Wherever a method is named below, the value is a machine-learned estimate of what it would give, not a calculation or measurement. Some random noise has been added.

At the ML-hybrid DFT (HSE06) level, the binding energy (positive if they attract) (between neutral defects) for a pair made of Ba replacing Mo and a Cl interstitial defect in molybdenite (MoS2) (P6_3/mmc) is about 1.1 eV.
At the ML-DFT (r2SCAN) level, the work of separation (relaxed separated slabs minus the joined interface, per unit area, with the impurity on its preferred side) for Ba(110)/Sc2O3(110) (bixbyite structure) with boron at an areal density of 5.1 nm^-2 between film and substrate (remark: not checked against measurements) is 0.6 J/m².
The ML-DFT (r2SCAN) data give the separation energy per unit area (after relaxation, impurity kept on the side that minimizes the energy) for the interface between Pt3Sn(111) and CaF2(111) (fluorite structure) containing 9.0 sulfur atoms per square nanometre (remark: not checked against measurements) as 0.1 J/m².
Q: What is the ML-hybrid DFT (HSE06) binding energy (positive if they attract) (between neutral defects) for the Nb_B–Se_As pair in zinc-blende boron arsenide? A: 0.9 eV.
Within ML-hybrid DFT (HSE06), the attachment energy (one extra neutral interstitial joining a neutral cluster, positive if bound) for the defect in Si made by adding hafnium at an interstitial site to the MgV complex comes to 3.07 eV.
We report the ML-DFT (r2SCAN) work of adhesion (energy per area to part the interface into relaxed surfaces, leaving the impurity where the energy is lower) for an interface holding chlorine at 4.5 atoms per nm² between Nb(110) and V2C(111) (ζ-Fe2N structure) (remark: not checked against measurements) as 1.4 J/m².
The ML-hybrid DFT (HSE06) prediction for the total binding energy (fully separated minus clustered, neutral charge states throughout) of a monovacancy with two P and one Mg substituted in its first shell in diamond cubic silicon is 5.76 eV.
The ML-hybrid DFT (HSE06) functional places the interstitial detachment energy (cost of moving the added interstitial far from the cluster, all species neutral) for platinum at an interstitial site bound to the vacancy-dopant cluster Be4V in Ge at 3.3 eV.
Within ML-DFT (r2SCAN), the dopant segregation energy for one vanadium atom in an interstitial position at the interface of Pt on Ge(111) (remark: an idealized interface) comes to about -3.2 eV.
